Surrogate-model predictions

At the surrogate HSE level, the W–H complex (W_{Zr}–Hᵢ) in m-ZrO₂ (remark: shallow levels aren't counted) shows a trap depth E_c − E_t (0/-) of 0.81 eV.